Estimated by a model fitted to DFT

When the Pm-3m ScRh3(110)/P-6m2 WN(10-12) interface is calculated with ML-estimated r²SCAN+rVV10, the work of separation (WoS) is 4.94 J/m². We ran ML-estimated r²SCAN+rVV10 on the Pmmn Cu3Ge(001)/R3m NiS(11-20) interface and found that its work of separation (WoS) is 1.61 J/m². When the P-6m2 TaN(11-20)/P6_3/mmc Tc(0001) interface is calculated with ML-estimated r²SCAN+rVV10, the work of separation (WoS) is 4.44 J/m². We ran ML-estimated r²SCAN+rVV10 on the Fm-3m BaF2(111)/P6_3mc PbI2(0001) interface and found that its work of separation (WoS) is 0.25 J/m². When the P4/nmm Ba2OTe(001)/Pnma SrIn2O4(001) interface is calculated with ML-estimated r²SCAN+rVV10, the work of separation (WoS) is 0.79 J/m². We ran ML-estimated r²SCAN+rVV10 on Na(110) on InTaO4(−111) (wolframite structure) (remark: this method failed a lab check: a work of adhesion's change between two substrates) and found that its interfacial cleavage energy is 1.49 J/m². We ran ML-estimated r²SCAN+rVV10 on the P-6m2 MoP(0001)/R32 Ni3Se2(01-12) interface and found that its work of separation (WoS) is 3.27 J/m². When P-3m1 PtSe2(0001) on P-3m1 SrMg2N2(0001) is calculated with ML-estimated r²SCAN+rVV10 (remark: this method failed a lab check: work of separation), the work of separation (WoS) is 0.81 J/m². We ran ML-estimated r²SCAN+rVV10 on the P2_13 PdGa(100)/Pnma PdSi(101) interface and found that its work of separation (WoS) is 2.21 J/m². When the P4/mmm CuAu(110)/Fm-3m GeTe(100) interface is calculated with ML-estimated r²SCAN+rVV10 (remark: this method failed a lab check: work of separation), the work of separation (WoS) is 1.43 J/m². When the P4_12_12 Ti5Si4(101)/P6/mmm YB2(10-11) interface is calculated with ML-estimated r²SCAN+rVV10, the work of separation (WoS) is 2.88 J/m². When Pm-3m Ni3Ge(100) on P4/mbm Hf3Ge2(110) is calculated with ML-estimated r²SCAN+rVV10, the work of separation (WoS) is 5.2 J/m². When the Fm-3m Al(111)/R-3 ZnGeO3(0001) interface is calculated with ML-estimated r²SCAN+rVV10 (remark: this method failed a lab check: work of separation), the work of separation (WoS) is 1.08 J/m². We ran ML-estimated r²SCAN+rVV10 on the Pnnm FeP2(101)/F-43m GaSb(110) interface and found that its work of separation (WoS) is 1.14 J/m². When the I4/m Ti4O5(101)/Cmce Ga(100) interface is calculated with ML-estimated r²SCAN+rVV10, the work of separation (WoS) is 2.64 J/m². We ran ML-estimated r²SCAN+rVV10 on the F-43m GaAs(100)/P4/nmm BiOBr(001) interface and found that its work of separation (WoS) is 0.4 J/m². When the I4/mmm Pt2Si(100)/P2_1/c Pd7Se2(001) interface is calculated with ML-estimated r²SCAN+rVV10, the work of separation (WoS) is 2.78 J/m². We ran ML-estimated r²SCAN+rVV10 on the Cmcm Nb2B3(010)/P4_2/mnm MoO2(100) interface and found that its work of separation (WoS) is 3.07 J/m². We ran ML-estimated r²SCAN+rVV10 on Cmcm YSi(111) on I41md NbAs(101) and found that its work of separation (WoS) is 2.1 J/m². When Fd-3m Ge(110) on Fd-3m Gd2Ti2O7(110) is calculated with ML-estimated r²SCAN+rVV10, the work of separation (WoS) is 0.75 J/m². When Pm-3n Nb3Te(100) on Pnma Pd3B(001) is calculated with ML-estimated r²SCAN+rVV10, the work of separation (WoS) is 3.55 J/m². When R-3m Ti5Al2C3(0001) on R3c BiAlO3(11-20) is calculated with ML-estimated r²SCAN+rVV10 (remark: this method failed a lab check: work of separation), the work of separation (WoS) is 4.35 J/m². We ran ML-estimated r²SCAN+rVV10 on the Fm-3m Ir(110)/P6_3/mmc ZrNi3(0001) interface and found that its work of separation (WoS) is 5.1 J/m². When the Fm-3m VN(100)/I4_1/a BaWO4(001) interface is calculated with ML-estimated r²SCAN+rVV10 (remark: this method failed a lab check: work of separation), the work of separation (WoS) is 0.66 J/m².